| crystal | symmetry | case | method | migration barrier [eV] |
|---|---|---|---|---|
| aluminum niobium oxide (Al₃NbO₇) | Cmcm | migration of the aluminum vacancy, ion charge: 3, path: the easiest | ML-r²SCAN on a learned potential's paths | 1.48 |
| Eu₂GeO₄ | P2₁/m | migration of the europium vacancy, ion charge: 2, path: the easiest | ML-r²SCAN on a learned potential's paths | 1.43 |
| Dy₂OSe₂ | P4/nmm | migration of the dysprosium vacancy, ion charge: 3, path: the easiest | ML-r²SCAN+rVV10 on a learned potential's paths | 1.73 |
| strontium yttrium neptunium oxide (Sr₂YNpO₆) | P2₁/c | migration of the yttrium interstitial, ion charge: 1, path: the easiest | ML-HSE06 on a learned potential's paths | 1.36 |